Calculated results with some random noise added

| Crystal | Case | Functional | (2+/+) charge transition level above the VBM [eV] |
|---|---|---|---|
| sapphire (aluminum(III) oxide) | chlorine–hafnium complex (Cl(O)–Hf(Al)) | approximate HSE06 | 6.09 |